Neural-network predictions

ML-r2SCAN with HSE06 band edges gives a S monovacancy in Cu2Be2CaS3 (copper beryllium calcium sulfide) (C2, monoclinic) (remark: further charges may be stable) a transition level above valence band (0/-1) of 2.0 eV.
ML-HSE gives an As monovacancy in BeMgSi2As2P2 (I212121, orthorhombic) (remark: further charges may be stable) a transition level above valence band (0/-1) of 1.1 eV.
ML-r2SCAN with HSE06 band edges predicts that Li on the Be site in Be4Te3Se (P-4m2, tetragonal) (remark: further charges may be stable) has a transition level above valence band (0/-1) of 0.1 eV.
ML-DD-RSH-CAM predicts that S on the N site in cubic BN (remark: further charges may be stable) has a transition level above valence band (0/-1) of 6.5 eV.
ML-HSE gives a Si monovacancy in CdMgSi2P4 (I-4, tetragonal) (remark: further charges may be stable) a transition level above valence band (0/-1) of 2.0 eV.
ML-HSE predicts that Ta on the Hf site in Ca2Al2Hf2O9 (calcium aluminum hafnium oxide) (Pbcn, orthorhombic) (remark: further charges may be stable) has a transition level above valence band (0/-1) of 5.8 eV.
ML-r2SCAN with HSE06 band edges predicts that Nb on the Ir site in CaMg3IrN4 (calcium magnesium iridium nitride) (I41/a, tetragonal) (remark: further charges may be stable) has a transition level above valence band (0/-1) of 1.1 eV.
ML-HSE predicts that B on the Ca site in CaSnS2 (calcium tin sulfide) (Fdd2, orthorhombic) (remark: further charges may be stable) has a transition level above valence band (0/-1) of 0.7 eV.
ML-r2SCAN with HSE06 band edges gives S on F's site in SrZnPF (P4/nmm) (remark: further charges may be stable) a transition level above valence band (0/-1) of 0.3 eV.
ML-r2SCAN with HSE06 band edges gives S on the As site in PtSi3As2 (P1, triclinic) (remark: further charges may be stable) a transition level above valence band (0/-1) of 0.9 eV.
ML-r2SCAN with HSE06 band edges gives Co on the Al site in Al2SiO5 (P-1, triclinic) (remark: further charges may be stable) a transition level above valence band (0/-1) of 3.4 eV.
ML-r2SCAN with HSE06 band edges predicts that K on the Ba site in Nb2Ba4TeO12 (R3m, rhombohedral) (remark: further charges may be stable) has a transition level above valence band (0/-1) of 0.8 eV.